{"compound": "SmAuGe", "space_group": "Pmmn", "method": "ML-r²SCAN", "ρλ along the worst axis [×10⁻¹⁶ Ω m²]": 69}